Neural-network predictions for materials that may not exist (not calculations).

With ML-HSE06, we obtain for the (100) facet of C10H14N8O4S2 (space group P2_1/c) (from the bulk band edges) an ionization potential of 6.10 eV. Calculations on the (100) facet of LiVN2 (space group I-42d) (from the bulk band edges) with ML-HSE06 yield an ionization potential of 5.53 eV. With ML-HSE06, we obtain for the (102) facet of AgZn2AlSe4 (space group I-42m) (from the bulk band edges) an ionization potential of 6.28 eV. Calculations on the (105) surface of Th13O14Te12 (space group I4/mmm) (from the bulk band edges) with ML-HSE06 yield an ionization potential of 4.41 eV. With ML-HSE06, we obtain for the (11-24) surface of Sr3(BO3)P (space group P63/mmc) (from the bulk band edges) an ionization potential of 2.97 eV. With ML-r2SCAN, we obtain for the (110) facet of BaTiSi2O7 (space group P4/mbm) (from the bulk band edges) an ionization potential of 6.86 eV. Calculations on the (110) facet of BaBi2Al4O10 (space group P2_1/c) (from the bulk band edges) with ML-HSE06 yield an ionization potential of 6.92 eV. Calculations on the (001) facet of C15H9BrCrO3 (space group P-1) (from the bulk band edges) with ML-r²SCAN+rVV10 yield an ionization potential of 5.40 eV. Calculations on the (100) facet of RbLaSiTe4 (space group P2_1/m) (from the bulk band edges) with ML-r2SCAN yield an ionization potential of 4.08 eV. Calculations on the (101) facet of Ca2ZnBiN (space group P2_1/m) (from the bulk band edges) with ML-HSE06 yield an ionization potential of 3.06 eV. Calculations on the (100) facet of MnSe2 (space group Pa-3) (from the bulk band edges) with ML-HSE06 yield an ionization potential of 5.35 eV. Calculations on the (001) facet of Sr2GaFeO6 (space group P2_1/c) (from the bulk band edges) with ML-HSE06 yield an ionization potential of 5.56 eV. Calculations on the (001) facet of NiSeO4 (space group C2/c) (from the bulk band edges) with ML-r²SCAN+U yield an ionization potential of 8.25 eV. Calculations on the (010) facet of CaUO4 (space group Cmce) (from the bulk band edges) with ML-r2SCAN yield an ionization potential of 6.61 eV. Calculations on the (001) facet of CaTi3O8 (space group P2_1/m) (from the bulk band edges) with ML-r2SCAN yield an ionization potential of 6.90 eV. Calculations on the (10-17) facet of AgTi2(PO4)3 (space group R-3c) (from the bulk band edges) with ML-HSE06 yield an ionization potential of 8.58 eV. Calculations on the (010) facet of KBa2Ga2F11 (space group Pc) (from the bulk band edges) with ML-r2SCAN yield an ionization potential of 8.97 eV. With ML-HSE06, we obtain for the (100) facet of Fr2LiDyBr6 (space group Fm-3m) (from the bulk band edges) (remark: 4f levels left out) an ionization potential of 6.63 eV. Calculations on the (001) facet of Sr3Al4O9 (space group P-1) (from the bulk band edges) with ML-HSE06 yield an ionization potential of 6.77 eV. With ML-r²SCAN+rVV10, we obtain for the (-111) facet of MgTe2Br4 (space group P-1) (from the bulk band edges) an ionization potential of 6.48 eV. Calculations on the (112) facet of RbGdI4 (space group I4_1/a) (from the bulk band edges) with ML-r2SCAN yield an ionization potential of 6.49 eV. With ML-HSE06, we obtain for the (111) facet of Zr2Ir2SbAs (space group Pm) (from the bulk band edges) an ionization potential of 4.39 eV. Calculations on the (100) surface of BaTiO3 (space group Pm-3m) (from the bulk band edges) with ML-r2SCAN yield an ionization potential of 5.15 eV. With ML-HSE06, we obtain for the (130) facet of Rb2GeF4 (space group Cmcm) (from the bulk band edges) an ionization potential of 4.81 eV. With ML-HSE06, we obtain for the (121) facet of CBr3F (space group Pnma) (from the bulk band edges) an ionization potential of 7.58 eV. With ML-HSE06, we obtain for the (001) facet of Li5Cr2V3O10 (space group P-1) (from the bulk band edges) an ionization potential of 3.16 eV. Calculations on the (11-26) facet of KAlO2 (space group R-3m) (from the bulk band edges) with ML-HSE06 yield an ionization potential of 4.56 eV. Calculations on the (001) facet of Lu2BeO4 (space group Fddd) (from the bulk band edges) with ML-HSE06 yield an ionization potential of 7.19 eV. Calculations on the (111) facet of TlAlP2S7 (space group C2) (from the bulk band edges) with ML-HSE06 yield an ionization potential of 6.63 eV. With ML-r2SCAN, we obtain for the (100) surface of KLi2CuO2 (space group I4mm) (from the bulk band edges) an ionization potential of 3.09 eV. With ML-HSE06, we obtain for the (102) facet of SrZn3S4 (space group I-42m) (from the bulk band edges) an ionization potential of 5.94 eV. Calculations on the (010) facet of Sr2CoSbO6 (space group P2_1/c) (from the bulk band edges) with ML-HSE06 yield an ionization potential of 7.28 eV.